Estimated by a model fitted to DFT

quartz (SiO2) (space group P3221), Si–As complex (Si(i)–As(Si)) | estimated DFT-HSE06 | complex binding energy ((As(Si)-Si(i))^{2-} from As(Si)^{-} + Si(i)^{-}, positive = bound): 0.92 eV
diamond-cubic Ge, K–As complex (K(i)–As(Ge)) | ML-predicted DFT-HSE06 | complex binding energy (EF at midgap, positive = bound): -0.27 eV
theta-Al2O3, vacancy–Ca complex (V(Al)–Ca(Al)) | ML-estimated DFT-HSE06 (remark: shallow levels aren't counted) | (−/2−) defect level above the top of the valence band: 1.82 eV
wurtzite GaN (space group P63mc), B on Ga's site next to Br on N's site | estimated DFT-HSE06 (remark: shallow levels aren't counted) | (2+/0) defect level above the top of the valence band: 2.83 eV
HfZrO4 (space group Pc), Zr–P complex (Zr(Hf)–P(Hf)), ordered arrangement of the alloy atoms | ML-estimated DFT-HSE06 (remark: shallow levels aren't counted) | (3−/4−) defect level above the top of the valence band: 5.41 eV
bixbyite Sc2O3, interstitial Mn diffusion, 3+ charge state | ML-estimated DFT-r2SCAN | migration barrier: 1.26 eV
beta-Si3N4 (space group P63/m), Zr–Na complex (Zr(Si)–Na(Si)) | surrogate DFT-HSE06 | complex binding energy (EF at the VBM, positive = bound): 0.58 eV
rutile (TiO2), Na–N complex (Na(Ti)–N(O)) | ML-predicted DFT-HSE06 (remark: shallow levels aren't counted) | (+/4−) defect level above the top of the valence band: 1.86 eV
w-AlN, vacancy–In complex (V(Al)–In(Al)) | ML-predicted DFT-HSE06 | complex binding energy ((In(Al)-V(Al))^{-} from In(Al)^{0} + V(Al)^{-}, positive = bound): 0.19 eV
m-HfO2, Re–N complex (Re(Hf)–N(O)) | estimated DFT-HSE06 (remark: shallow levels aren't counted) | (2−/3−) defect level below the bottom of the conduction band: 0.22 eV
tungstenite (WS2) (space group P63/mmc), Sc–Al complex (Sc(W)–Al(W)) | ML-DFT-HSE06 (remark: shallow levels aren't counted) | (−/2−) defect level above the top of the valence band: 0.34 eV
diamond cubic Si (space group Fd-3m), Ag–vacancy pair (V(Si)–Ag(Si)) | estimated DFT-HSE06 | complex binding energy ((Ag(Si)-V(Si))^{2-} from Ag(Si)^{-} + V(Si)^{-}, positive = bound): 3.02 eV
zinc-blende GaAs, Si–In complex (Si(As)–In(Ga)) | estimated DFT-HSE06 | complex binding energy (neutral defects, positive = bound): -0.04 eV
wurtzite BeO, interstitial Sb diffusion, 5+ charge state | ML-DFT-HSE06 | migration barrier: 4.03 eV
4H-SiC, Cr–vacancy complex (Cr(i)–V(C)) | ML-DFT-HSE06 | complex binding energy (EF at midgap, positive = bound): 2.64 eV
InGaZnO4 (space group P2/m), Si–Na complex (Si(Ga)–Na(In)), ordered arrangement of the alloy atoms | ML-estimated DFT-HSE06 (remark: shallow levels aren't counted) | (+/0) defect level below the bottom of the conduction band: 2.67 eV
bixbyite In2O3, Sc–Ge complex (Sc(In)–Ge(In)) | surrogate DFT-HSE06 (remark: shallow levels aren't counted) | (2+/+) defect level above the top of the valence band: 0.24 eV
zinc-blende ZnSe, Fe–Na complex (Fe(i)–Na(Zn)) | ML-predicted DFT-HSE06 | complex binding energy (neutral defects, positive = bound): 2.26 eV
zircon-type HfSiO4, La–C complex (La(Hf)–C(O)) | ML-predicted DFT-HSE06 (remark: shallow levels aren't counted) | (+/0) defect level above the top of the valence band: 3.18 eV
zinc-blende ZnS (space group F-43m), Ba on Zn's site next to Hf on Zn's site | surrogate DFT-HSE06 | complex binding energy ((Ba(Zn)-Hf(Zn))^{0} from Ba(Zn)^{0} + Hf(Zn)^{0}, positive = bound): 0.17 eV
Si2N2O (space group Cmc21), Re migration by the interstitial mechanism, orthorhombic, charge +3 | ML-DFT-HSE06 | migration barrier: 1.09 eV
cuprite Cu2O, interstitial P diffusion, 5+ charge state | estimated DFT-r2SCAN | migration barrier: 1.57 eV
B1 MgO, Fe–C complex (Fe(i)–C(Mg)) | ML-predicted DFT-HSE06 | complex binding energy ((C(Mg)-Fe(i))^{3-} from C(Mg)^{3-} + Fe(i)^{0}, positive = bound): 3.39 eV
LaAlO3 (space group R-3c), Ta migration by the interstitial mechanism, rhombohedral, charge +5 | ML-estimated DFT-r2SCAN | migration barrier: 3.5 eV